ML-r²SCAN+rVV10 predicts that ZnMnTe2 (#14) has an effective mass of holes of 1.03 m_0. ML-r²SCAN+U predicts that Mn2OF3 (#74) has an effective mass of holes of 2.04 m_0. ML-r²SCAN predicts that SrIn2O4 (strontium indate) (#12) has an effective mass of holes of 2.98 m_0. ML-r²SCAN+U gives Ac2Co(SO4)2(TeO3)2 (P-3m1) an effective mass of holes of 13.8 m_0. ML-r²SCAN+rVV10 predicts that Si11H9FO2S (P-1) has an effective mass of holes of 2.11 m_0. ML-r²SCAN+rVV10 predicts that C11H16Cl2KN4 (#2) has an effective mass of holes of 10.1 m_0. ML-r²SCAN+rVV10 gives Al8O7Cl8 (#11) an effective mass of holes of 3.6 m_0. ML-r²SCAN gives Ta2RhIrGe2 (#8) an effective mass of holes of 0.89 m_0. ML-r²SCAN+rVV10 predicts that Cs2HgSiTe4 (#121) has an effective mass of holes of 0.96 m_0. ML-r²SCAN predicts that Mg2ScNbO6 (#225) has an effective mass of holes of 1.62 m_0. ML-r²SCAN predicts that Al2Cr3O12 (aluminum chromate) (#60) has an effective mass of holes of 4.7 m_0. ML-r²SCAN+rVV10 predicts that C7H10OS4Si (#2) has an effective mass of holes of 5.9 m_0. ML-r²SCAN predicts that MgH2F6 (#15) has an effective mass of holes of 11.9 m_0. ML-r²SCAN predicts that Li2Mo3S4 (#148) has an effective mass of holes of 2.04 m_0. ML-r²SCAN+rVV10 gives Rb4Tc6S13 (C2/c) an effective mass of holes of 2.09 m_0. ML-HSE06 with spin-orbit coupling where it matters, averaged at 300 K, over all directions gives CaIn4As4Se (#160) an avg. m_h* at the HSE06 level of 0.44 m_0.